Values estimated by a neural network for possibly hypothetical materials (not first-principles results):

1. Li<sub>2</sub>MgSnTe<sub>3</sub>Mo<sub>3</sub> (space group P6<sub>3</sub>/mmc), at 300 K: ML-r2SCAN frequency below which heat is carried (50%) 52.1 cm-1
2. Mg<sub>2</sub>VS<sub>4</sub> (space group C2/m), at 300 K: ML-r2SCAN frequency below which heat is carried (50%) 70.4 cm-1
3. BaIn<sub>2</sub>Te<sub>4</sub> (space group P4/nbm), at 300 K: ML-r2SCAN+rVV10 frequency below which heat is carried (50%) 26.9 cm-1
4. SrSn<sub>2</sub>O<sub>5</sub> (space group P-1), at 300 K: ML-r2SCAN frequency below which heat is carried (50%) 57.9 cm-1